According to ML-r²SCAN+rVV10 with HSE06 band edges, the RuSi(100)/TeO2(110) heterojunction, lattice match 3 has a valence band offset ΔE_v (positive if lower in the substrate) of 1.92 eV.
According to ML-r²SCAN+rVV10, BaSr3Li4O12 [Pm-3m] has a shear modulus of elasticity of 56 GPa.
According to ML-r²SCAN with HSE06 band edges, N_O in TiSr6O8 [Fm-3m, cubic] (remark: further charges may be stable) has an acceptor ionization energy (0/-1) of 2.06 eV.
At the ML-HSE level, AlNa3Se3 [P21/c, monoclinic] shows an estimated band gap E_g of 3.49 eV.
According to ML-r²SCAN with HSE06's shift, amorphous Ge24Sb9Zn7S60 (remark: a learned potential made the glass; this method failed a lab check) has an estimated optical band gap (Tauc) of 2.03 eV.
At the ML-HSE level, the RhCuSiS4 (011) surface [Imma, orthorhombic] (from the bulk band edges) shows an IP of 5.77 eV.
At the ML model of the study of adsorption in HSE06 (starting from r²SCAN's structures) level, the (001) surface of NiIn2 [Fddd] shows a H adsorption energy (HSE06) of -0.25 eV.
According to ML-r²SCAN+rVV10, the GaScTeO6 (11-20) surface [P321, trigonal] has an IP of 7.26 eV.
According to ML-r²SCAN, Be3Tb18SiI38 [I-42m, tetragonal] (remark: 4f levels left out) has an estimated band gap E_g of 0.42 eV.
According to ML-r²SCAN+rVV10, BeMgGe2P4 [I-4, tetragonal] has an E_f of -0.31 eV per atom.
According to ML-r²SCAN with HSE06 band edges, Hf5Ge3 on ZnTe(001) (remark: this method failed a lab check) has an n-type Schottky barrier of 1.23 eV.
At the ML-r²SCAN level, Cu7AsRh7W8 [Cmcm, orthorhombic] shows a bulk modulus B_0 of 249 GPa.